About these data: all values are estimated by a machine-learned model of the named method and are neither calculated nor measured. Some random noise has been added.

The ML-predicted DFT-r2SCAN data give the interface segregation energy for one O atom in an interstitial position at the TaB2/Si(001) interface (remark: an idealized interface) as -0.4 eV.
Next is substitutional Zn on the Si site sitting between the NbNi3 film and the Si(001) surface (remark: an idealized interface), where ML-predicted DFT-r2SCAN puts the dopant segregation energy (best interface site relative to the semiconductor interior, negative if the interface is preferred) at -1.8 eV.
Evaluating the bulk-to-interface transfer energy (dopant energy at the best interface site minus that in the semiconductor) for one Ta atom in an interstitial position at the boundary between Si(001) and a film of NiGe (remark: an idealized interface) with ML-predicted DFT-r2SCAN gives -2.46 eV.
At the ML-predicted DFT-r2SCAN level, the interface segregation energy for P occupying one Si site at the interface between NbGe2 and Si(001) (remark: an idealized interface) is -0.85 eV.
Here the segregation energy (final minus initial energy as the dopant leaves the semiconductor interior for the best interface site) for an interstitial Co atom at the interface of YGe (CrB type) on Si(110) (remark: an idealized interface) is given by ML-predicted DFT-r2SCAN as -3.0 eV.
If ML-predicted DFT-r2SCAN is used for substitutional In at the interface of Si(110) with an overlayer of Os (hcp) (remark: an idealized interface), the resulting segregation energy (dopant energy at the best interface site minus that inside the semiconductor) is -1.23 eV.
Our ML-predicted DFT-r2SCAN estimate of the segregation energy per dopant atom for the B-on-Si substitution sitting between the ScGe (CrB type) film and the Si(110) surface (remark: an idealized interface) is -0.9 eV.
